Machine-learning estimates, not calculations

Within ML-estimated HSE06, one W atom in place of a host Hf atom and the W_Hf substitutional defect side by side in monoclinic HfO2 [P21/c] is found to have a binding energy (Fermi level at the host's own trapped hole's level) of -0.59 eV.
Within ML-predicted HSE06, Mg on the Ga sublattice directly beside a single Cd atom replacing Ga in beta-Ga2O3 (remark: shallow levels aren't counted) is found to have an energy of the -1/-2 transition below the conduction band bottom of 2.67 eV.
Within ML-predicted HSE06, a complex of the Sc_Al substitutional defect and a single C interstitial at nearest-neighbour separation in alpha-Al2O3 is found to have an energy lowering upon pairing, Sc_Al(0) + C_i(0) → Sc_Al–C_i(0) of 0.62 eV.
A complex of P incorporated on the C sublattice and a vanadium interstitial in 4H-SiC [P6₃mc, No. 186] was studied in ML-HSE (remark: shallow levels aren't counted), where its (4+/3+) level relative to the valence band maximum equals 0.18 eV.
In on Y's site next to Zr on Y's site in bixbyite Y2O3 was studied in estimated HSE06 (remark: shallow levels aren't counted), where its ε(-1/-2) measured down from the conduction band edge equals 0.16 eV.
C at a Si site paired with Pd replacing a Si atom in silicon was studied in ML-predicted HSE06, where its energy lowering upon pairing, C_Si(0) + Pd_Si(0) → C_Si–Pd_Si(0) equals 0.62 eV.
Interstitial K next to a Na atom at an interstitial site in SiGe, ordered as zinc blende (the real alloy is random) was studied in estimated HSE06, where its E_B (neutral) equals 0.09 eV.
Tellurium substituting for oxygen next to a manganese interstitial in alpha-quartz GeO2 was studied in estimated HSE06, where its binding energy of the neutral pair equals 0.59 eV.
Within ML-predicted HSE06, an Al_Zn substitution next to substitutional B on the Zn sublattice in crystalline InGaZnO4, with Ga and Zn ordered in rows is found to have an equilibrium binding energy at the conduction band's bottom of -0.21 eV.
Within ML-estimated HSE06, interstitially diffusing Re [+2] in ZrO2 (monoclinic) is found to have a migration barrier of 3.31 eV.
The S-on-As substitution adjacent to an extra K atom between lattice sites in zinc-blende GaAs was studied in ML-HSE06, where its binding energy for S_As(+1) + K_i(+1) + 2 e⁻ → S_As–K_i(0) equals 0.06 eV.
Within estimated HSE06, a nearest-neighbor pair of Sr substituting for Si and N on the O site in α-quartz SiO2 [P3221] is found to have a neutral binding energy of 2.66 eV.
Within ML-estimated HSE06, a Sn atom occupying a Sc site beside substitutional Al on the Sc sublattice in bixbyite Sc2O3 is found to have a binding energy (positive if they attract) (Fermi level at the conduction band's bottom) of 0.1 eV.
Within estimated HSE06, W on Ga's site next to interstitial Ga in alpha-GaN (remark: shallow levels aren't counted) is found to have a thermodynamic charge transition level (+3/+2) from the valence band of 1.7 eV.
Migration of interstitial Cr in BN [F-43m] (zinc-blende, charge +1) was studied in surrogate r2SCAN, where its energy barrier for diffusion (excluding formation) equals 1.82 eV.
Within estimated r2SCAN, interstitially diffusing Cd [0] in MgO [Fm-3m] (rock-salt) is found to have a hopping barrier for long-range diffusion of 0.84 eV.